A fitted model's guesses for materials that may not exist (not calculations)

We ran ML-r2SCAN with HSE06 band edges on Ge on Si's site in Zn2Si2AsP3 (C2) (in the growth that favours it most) (remark: further charges may be stable) and found that its ΔHf (EF = E_VBM + Eg/2) is 0.1 eV.
We ran ML-HSE on Cs2S2O8 (Pc) and found that its ε(0) is 5.6.
When a (110) slab of AgZr6N4 (Cmcm) is calculated with ML-r²SCAN, the γ_surf is 2.0 J/m^2.
When Ba2Ag2CuZnF14 (C2/c) is calculated with ML-r2SCAN0, the electronic part of the relative permittivity (εel) is 3.0.
When the (0001) surface of Rh3MgY (R-3m) is calculated with ML-r²SCAN, the γ_surf is 1.6 J/m^2.
We ran an ML model of a dielectric-dependent hybrid + SOC on Sr0.5Ca0.5Zr0.25Ti0.75O3/KTa0.5Sb0.5O3 on KNbO3(001) (remark: this method failed a lab check) and found that its Ec(second layer) - Ec(first layer) is 0.6 eV.
When In0.375Ga0.625As/In0.1875Al0.8125As on AlAs(001) is calculated with ML-HSE06 + SOC (remark: this method failed a lab check), the Ec(second layer) - Ec(first layer) is 0.5 eV.
We ran ML-r²SCAN on Sr3Rh2O7 (I4/mmm) and found that its estimated VBM–CBM gap is 0.0 eV.
We ran ML-r2SCAN with hybrid band edges on amorphous Y0.7Dy0.3O1.5 on monolayer WSe2 (remark: a learned potential made the glass; this method failed a lab check; 4f levels left out) and found that its Ec(insulator) - Ec(semiconductor) is 2.7 eV.
We ran ML-BEEF-vdW, on RPBE's structures on a (001) slab of Sc4TeSe4 (I4/m) and found that its BEEF-vdW chlorine adsorption energy E_ads is -1.4 eV.
When Ta7In2Hg2WC4 (P-1) is calculated with ML-r²SCAN, the estimated VBM–CBM gap is 0.0 eV.
We ran ML-r²SCAN on the N_H + H_N antisite pair in C10H6ClNO (P21/c) (charge: 0) and found that its formation energy of a pair of neighbouring anti-site defects is 0.4 eV.